ML-r2SCAN+rVV10 gives platinum(001)/niobium disilicide (0001) (C40 structure) (remark: this method failed a lab check) a separation work of 5.27 J/m².
ML-r2SCAN+rVV10 predicts that indium(101)/lithium gallate (010) (β-NaFeO2 structure) (remark: this method failed a lab check) has a separation work of 0.90 J/m².
ML-r2SCAN+rVV10 predicts that bismuth(0001)/hafnium monosilicide (210) (FeB structure) (remark: this method failed a lab check) has a separation work of 0.90 J/m².
ML-r2SCAN+rVV10 predicts that nickel(111)/osmium dioxide (110) (rutile structure) (remark: this method failed a lab check) has a separation work of 2.55 J/m².